At the ML-r²SCAN with HSE06 band edges level, a $\mathrm{At_{i}}$ center in F$_4$Pt [Fdd2, No. 43] (in the growth limit that most favours this defect) (remark: further charges may be stable) shows a formation energy ΔE$_f$ with the Fermi level at the center of the bandgap of 3.66 eV.

At the ML-r²SCAN with HSE06 band edges level, a $\mathrm{Ni_{In}}$ center in Cu$_2$In$_2$S$_3$Se [C2, No. 5] (in the growth limit that most favours this defect) (remark: further charges may be stable) shows a formation energy ΔE$_f$ with the Fermi level at the center of the bandgap of 0.53 eV.

At the ML model of the study of a defect (r²SCAN, against HSE06's band edges) level, Sc on Sn's site in Sn3GeO8 [Immm] (remark: further charges may be stable) shows a defect formation energy for a midgap Fermi level, minimized over the allowed atomic chemical potentials of 1.37 eV.

According to ML-r²SCAN with HSE06 band edges, a $\mathrm{V_{Se}}$ center in AuSbSe [Pca2$_1$, No. 29] (in the growth limit that most favours this defect) (remark: further charges may be stable) has a formation energy ΔE$_f$ with the Fermi level at the center of the bandgap of 1.47 eV.

At the ML model of the study of a defect (r²SCAN, against HSE06's band edges, with one trapped carrier's self-interaction removed) level, a $\mathrm{Rb_{Sr}}$ center in H$_6$IrSrTl [F-43m, No. 216] (remark: further charges may be stable) shows a defect formation energy for a midgap Fermi level, minimized over the allowed atomic chemical potentials of 0.81 eV.

At the ML-r²SCAN with HSE06 band edges level, a $\mathrm{As_{Cu}}$ center in As$_4$Cu$_6$S$_9$ [P1, No. 1] (in the growth limit that most favours this defect) (remark: further charges may be stable) shows a formation energy ΔE$_f$ with the Fermi level at the center of the bandgap of 1.95 eV.

According to ML-r²SCAN with HSE06 band edges, C on K's site in KCN [Cc] (in the growth that favours it most) (remark: further charges may be stable) has a formation energy ΔE$_f$ with the Fermi level at the center of the bandgap of 2.43 eV.

At the ML-r²SCAN with HSE06 band edges level, O vacancy in BaBe(CO3)2 [R-3c] (in the growth that favours it most) (remark: further charges may be stable) shows a formation energy ΔE$_f$ with the Fermi level at the center of the bandgap of 2.20 eV.

At the ML model of the study of a defect (r²SCAN, against HSE06's band edges, with one trapped carrier's self-interaction removed) level, In on Ge's site in Ca5Ge3O11 [P-1] (remark: further charges may be stable) shows a defect formation energy for a midgap Fermi level, minimized over the allowed atomic chemical potentials of 1.46 eV.

According to ML-r²SCAN+rVV10 with HSE06 band edges, a $\mathrm{Cl_{S}}$ center in Na$_2$S [Fm-3m, No. 225] (in the growth limit that most favours this defect) (remark: further charges may be stable) has a formation energy ΔE$_f$ with the Fermi level at the center of the bandgap of -0.64 eV.

According to an ML model of the study of a defect (r²SCAN, against HSE06's band edges), a N vacancy defect in Zn3In3Al4PbSbN12 [P1] (remark: further charges may be stable) has a defect formation energy for a midgap Fermi level, minimized over the allowed atomic chemical potentials of 1.23 eV.

According to ML-r²SCAN+rVV10 with HSE06 band edges, a $\mathrm{V_{Cd}}$ center in AlCd$_2$KTe$_4$ [I-42m, No. 121] (in the growth limit that most favours this defect) (remark: further charges may be stable) has a formation energy ΔE$_f$ with the Fermi level at the center of the bandgap of 0.70 eV.

At the ML-r²SCAN+rVV10 with HSE06 band edges level, a $\mathrm{Br_{Se}}$ center in GeInSe [R-3m, No. 166] (in the growth limit that most favours this defect) (remark: further charges may be stable) shows a formation energy ΔE$_f$ with the Fermi level at the center of the bandgap of 0.50 eV.

At the ML-r²SCAN+rVV10 with HSE06 band edges level, a $\mathrm{V_{P}}$ center in P$_4$Sr$_3$ [Fdd2, No. 43] (in the growth limit that most favours this defect) (remark: further charges may be stable) shows a formation energy ΔE$_f$ with the Fermi level at the center of the bandgap of 0.95 eV.

According to ML-r²SCAN with HSE06 band edges, a $\mathrm{S_{O}}$ center in LuO$_4$Ta [I4$_1$/a, No. 88] (in the growth limit that most favours this defect) (remark: further charges may be stable) has a formation energy ΔE$_f$ with the Fermi level at the center of the bandgap of 1.96 eV.

At the ML model of the study of a defect (r²SCAN+rVV10, against HSE06's band edges) level, a $\mathrm{H_{i}}$ center in As$_3$In$_4$P [Pmm2, No. 25] (remark: further charges may be stable) shows a defect formation energy for a midgap Fermi level, minimized over the allowed atomic chemical potentials of 1.38 eV.

According to ML-r²SCAN with HSE06 band edges, a $\mathrm{Zr_{Ta}}$ center in Li$_2$NbO$_6$Ta [R3, No. 146] (in the growth limit that most favours this defect) (remark: further charges may be stable) has a formation energy ΔE$_f$ with the Fermi level at the center of the bandgap of 0.49 eV.

At the ML-r²SCAN with HSE06 band edges level, a $\mathrm{Sb_{Ge}}$ center in Ge$_5$Si$_{11}$ [P1, No. 1] (in the growth limit that most favours this defect) (remark: further charges may be stable) shows a formation energy ΔE$_f$ with the Fermi level at the center of the bandgap of 0.70 eV.

According to ML-r²SCAN+rVV10 with HSE06 band edges, a $\mathrm{Te_{Sn}}$ center in SeSn$_2$Te [Pm, No. 6] (in the growth limit that most favours this defect) (remark: further charges may be stable) has a formation energy ΔE$_f$ with the Fermi level at the center of the bandgap of 0.88 eV.

According to an ML model of the study of a defect (r²SCAN+rVV10, against HSE06's band edges), interstitial H in HgCd3S4 [P-43m] (remark: further charges may be stable) has a defect formation energy for a midgap Fermi level, minimized over the allowed atomic chemical potentials of 0.90 eV.

At the ML model of the study of a defect (r²SCAN+rVV10, against HSE06's band edges) level, interstitial H in Cu2HgSiTe3S [Cm] (remark: further charges may be stable) shows a defect formation energy for a midgap Fermi level, minimized over the allowed atomic chemical potentials of 1.60 eV.

At the ML-r²SCAN+rVV10 with HSE06 band edges level, a $\mathrm{Eu_{Sn}}$ center in S$_2$Sn [P6$_3$mc, No. 186] (in the growth limit that most favours this defect) (remark: further charges may be stable) shows a formation energy ΔE$_f$ with the Fermi level at the center of the bandgap of 2.12 eV.

At the ML model of the study of a defect (r²SCAN, against HSE06's band edges) level, a $\mathrm{Ni_{i}}$ center in K$_2$Te$_5$ [C2/m, No. 12] (remark: further charges may be stable) shows a defect formation energy for a midgap Fermi level, minimized over the allowed atomic chemical potentials of 1.12 eV.

At the ML-r²SCAN+rVV10 with HSE06 band edges level, a $\mathrm{Ag_{Fr}}$ center in AgFrS$_3$Th [Cmcm, No. 63] (in the growth limit that most favours this defect) (remark: further charges may be stable) shows a formation energy ΔE$_f$ with the Fermi level at the center of the bandgap of 1.15 eV.